Neural-network predictions for materials that may not exist.

At the ML-r2SCAN+rVV10 with HSE06 band edges level, the orthorhombic YF$_{3}$ (010)/cubic ErNiSb (100) interface (remark: 4f levels left out) shows a valence-band offset (YF$_{3}$ minus ErNiSb) of -7.24 eV.

According to ML-r2SCAN+rVV10 with HSE06 band edges, the orthorhombic Na$_{2}$PtO$_{2}$ (011)/sillenite Bi$_{12}$GeO$_{20}$ (110) interface has a valence-band offset (Na$_{2}$PtO$_{2}$ minus Bi$_{12}$GeO$_{20}$) of 1.43 eV.

At the ML-r2SCAN+rVV10 with HSE06 band edges level, P3121 GaPO4(10-10) on P3121 IrO2(10-10), fit 2 shows a valence-band offset (GaPO$_{4}$ minus IrO$_{2}$) of -3.18 eV.

At the ML-r2SCAN+rVV10 with HSE06 band edges level, the cubic MgSe$_{2}$ (100)/monoclinic Ga$_{2}$O$_{3}$ (100) interface shows a valence-band offset (MgSe$_{2}$ minus Ga$_{2}$O$_{3}$) of 2.38 eV.

At the ML-r2SCAN+rVV10 with HSE06 band edges level, the antifluorite Mg$_{2}$Si (111)/rhombohedral Al$_{2}$O$_{3}$ (0001) interface shows a valence-band offset (Mg$_{2}$Si minus Al$_{2}$O$_{3}$) of 4.77 eV.

At the ML-r2SCAN+rVV10 with HSE06 band edges level, I41/amd Mg2NF(001) on R3m KBrO3(11-20) shows a valence-band offset (Mg$_{2}$NF minus KBrO$_{3}$) of 2.60 eV.

According to ML-r2SCAN+rVV10 with HSE06 band edges, Fm-3m Cs2PtCl6(110) on P21/m HfS3(001) has a valence-band offset (Cs$_{2}$PtCl$_{6}$ minus HfS$_{3}$) of -1.26 eV.

According to ML-r2SCAN+rVV10 with HSE06 band edges, the β-NaN$_{3}$ (01$\bar{1}$2)/cubic CdTe (100) interface has a valence-band offset (NaN$_{3}$ minus CdTe) of -1.52 eV.

According to ML-r2SCAN+rVV10 with HSE06 band edges, the cubic BaF$_{2}$ (110)/rhombohedral RbHoSe$_{2}$ (10$\bar{1}$4) interface (remark: 4f levels left out) has a valence-band offset (BaF$_{2}$ minus RbHoSe$_{2}$) of -5.16 eV.

According to ML-r2SCAN+rVV10 with HSE06 band edges, the cubic InSb (110)/SiO$_{2}$ (101) [I$\bar{4}$2d] interface, lattice match 3 has a valence-band offset (InSb minus SiO$_{2}$) of 4.32 eV.

At the ML-r2SCAN+rVV10 with HSE06 band edges level, R-3c InF3(01-12) on P-31m InSiTe3(0001) shows a valence-band offset (InF$_{3}$ minus InSiTe$_{3}$) of -5.49 eV.

According to ML-r2SCAN+rVV10 with HSE06 band edges, the cubic MgAl$_{2}$O$_{4}$ (100)/rhombohedral InSe (0001) interface has a valence-band offset (MgAl$_{2}$O$_{4}$ minus InSe) of -3.14 eV.

According to ML-r2SCAN+rVV10 with HSE06 band edges, the HfO$_{2}$ (010) [Pbca]/hexagonal K$_{3}$As (10$\bar{1}$0) interface has a valence-band offset (HfO$_{2}$ minus K$_{3}$As) of -4.30 eV.

According to ML-r2SCAN+rVV10 with HSE06 band edges, the rhombohedral RhF$_{3}$ (01$\bar{1}$2)/ZnPdO$_{3}$ (110) [Cmcm] interface has a valence-band offset (RhF$_{3}$ minus ZnPdO$_{3}$) of -0.12 eV.

At the ML-r2SCAN+rVV10 with HSE06 band edges level, the hexagonal BN (0001)/tetragonal MnF$_{2}$ (101) interface shows a valence-band offset (BN minus MnF$_{2}$) of 0.07 eV.

According to ML-r2SCAN+rVV10 with HSE06 band edges, the cubic Xe (111)/orthorhombic Si$_{2}$N$_{2}$O (100) interface, lattice match 3 has a valence-band offset (Xe minus Si$_{2}$N$_{2}$O) of 2.19 eV.